Estimates, from a fitted model

Columns: ML-estimated refraction index; ML-estimated bulk modulus [GPa]
SrH5Na2O4Cl: 1.51 29
H4NReS4: 2.22 13
Sr2TeBr2: 2.01 28
RbLa0.9Nd0.1Se2: 2.29 34
Sc0.22In0.78N (scandium indium nitride): 2.65 140
CsSi5BO12: 1.56 79
H4S4Br4O2C12: 2.07 11
La3Sc5S12 (lanthanum scandium sulfide): 2.73 79